film of Pnma YScO3(100) on Cmcm NiB(010), coincidence cell 3; ML-r2SCAN+rVV10 (remark: this method failed a lab check); ideal work of separation: 1.40 J/m^2
film of Fm-3m K2Pt(111) on R3m InSe(0001); ML-r2SCAN+rVV10 (remark: this method failed a lab check); ideal work of separation: 0.27 J/m^2
Pm-3m NdZn(110) on I41md TaP(101); ML-r2SCAN+rVV10 (remark: this method failed a lab check); ideal work of separation: 3.08 J/m^2
film of Fd-3m CoAl2O4(111) on C2/c Pd5B2(201); ML-r2SCAN+rVV10 (remark: this method failed a lab check); ideal work of separation: 1.94 J/m^2
film of R-3m Bi2GeTe4(0001) on Fm-3m CaF2(111), coincidence cell 3; ML-r2SCAN+rVV10 (remark: this method failed a lab check); ideal work of separation: 0.22 J/m^2
film of Pnma SrTa2O6(001) on Imma NiFe2O4(100) [spinel (110)]; ML-r2SCAN+rVV10 (remark: this method failed a lab check); ideal work of separation: 2.00 J/m^2
R-3m B13C2(01-15) on Fm-3m KF(100); ML-r2SCAN+rVV10 (remark: this method failed a lab check); ideal work of separation: 0.82 J/m^2
Fm-3m KCl(100) on Pnnm CaBr2(110); ML-r2SCAN+rVV10 (remark: this method failed a lab check); ideal work of separation: 0.17 J/m^2
film of Cmcm BaPdS2(010) on Im-3m W(111), coincidence cell 2; ML-r2SCAN+rVV10 (remark: this method failed a lab check); ideal work of separation: 2.43 J/m^2
film of R-3m CaCN2(01-12) on P-4m2 InGaAs2(100) [zincblende (110)]; ML-r2SCAN+rVV10 (remark: this method failed a lab check); ideal work of separation: 0.57 J/m^2
film of Fm-3m Mg2Sn(111) on I4_122 CdAs2(100), coincidence cell 2; ML-r2SCAN+rVV10 (remark: this method failed a lab check); ideal work of separation: 0.85 J/m^2
film of Aea2 Si2CN4(100) on Fd-3m MgAl2O4(110); ML-r2SCAN+rVV10 (remark: this method failed a lab check); ideal work of separation: 1.93 J/m^2
I4/mcm Ir3Si(101) on Pnnm InS(010); ML-r2SCAN+rVV10 (remark: this method failed a lab check); ideal work of separation: 2.39 J/m^2
film of I4_1md NbP(001) on P2_1/m Zn3Mo2O9(001); ML-r2SCAN+rVV10 (remark: this method failed a lab check); ideal work of separation: 2.80 J/m^2
film of Pbam Ca2SnO4(010) on Pnma GdScO3(100); ML-r2SCAN+rVV10 (remark: this method failed a lab check); ideal work of separation: 1.99 J/m^2
film of P4_2/mnm CrO2(110) on Ia-3 Sc2O3(110); ML-r2SCAN+rVV10 (remark: this method failed a lab check); ideal work of separation: 1.52 J/m^2
film of P-3m1 Cs2PtC2(11-20) on P-3m1 BaMg2Sb2(0001); ML-r2SCAN+rVV10 (remark: this method failed a lab check); ideal work of separation: 0.59 J/m^2
film of P6_3/mmc V2AlC(0001) on Cmcm Ca3VN3(010); ML-r2SCAN+rVV10 (remark: this method failed a lab check); ideal work of separation: 1.93 J/m^2
film of Fm-3m Cu(100) on P6_3/mmc WSe2(0001); ML-r2SCAN+rVV10 (remark: this method failed a lab check); ideal work of separation: 0.87 J/m^2
P63/mmc Mg(0001) on Cmce Ba2PdF6(100); ML-r2SCAN+rVV10 (remark: this method failed a lab check); ideal work of separation: 1.55 J/m^2
film of P6_3mc MoN(10-10) on F-43m ZnS(110); ML-r2SCAN+rVV10 (remark: this method failed a lab check); ideal work of separation: 1.25 J/m^2
I4/mmm WSi2(101) on P6/mmm SrAg5(0001), fit 2; ML-r2SCAN+rVV10 (remark: this method failed a lab check); ideal work of separation: 2.31 J/m^2
Fd-3m TiW(100) [bcc (100)] on I4/mmm Sr3Ti2O7(001); ML-r2SCAN+rVV10 (remark: this method failed a lab check); ideal work of separation: 1.61 J/m^2
Pn-3m SiC2N4(111) on I41/a CaZnF4(112); ML-r2SCAN+rVV10 (remark: this method failed a lab check); ideal work of separation: 1.08 J/m^2